Surrogate-model predictions for possibly hypothetical materials:

With ML-r²SCAN, we obtain for ordered In0.5Al0.5F3 (space group R-3, rhombohedral) a static relative permittivity of 5.29.
Calculations on TiMn2Co2Pt(01-18) (space group R-3, rhombohedral) with ML-r²SCAN yield an E_vac − E_F of 4.35 eV.
Calculations on the (010) surface of CaYAlTiO6 (space group Pc) with ML-PBEsol yield a VBM depth below vacuum of 6.37 eV.
With ML-r2SCAN with HSE06 band edges, we obtain for a film of Co2Si on Si (110), with interfacial Bi (remark: this method failed a lab check) a Schottky barrier to the conduction band of 0.36 eV.